Estimated by a model fitted to DFT

Formula	System	Method	Result
4H-SiC	substitutional B on the Si sublattice next to a F_i interstitial	ML-predicted HSE06	binding energy (positive if they attract) (B_Si(-1) + F_i(-1) → B_Si–F_i(-2)) -0.52 eV
polar orthorhombic HfO2	complex of Mn replacing a Hf atom and an O interstitial	ML-estimated HSE06	binding energy of the complex formed via Mn_Hf(+1) + O_i(0) → Mn_Hf–O_i(+1) 0.49 eV
α-Al2O3	In in place of one Al atom paired with Li substituting for Al	surrogate HSE06	E_B (neutral) 0.31 eV